Estimated by a model fitted to DFT

Compound, Method, Work of separation per unit area [J m⁻²]
YbIn (110) deposited on Ir3Si (101), estimated r2SCAN+rVV10, 3.45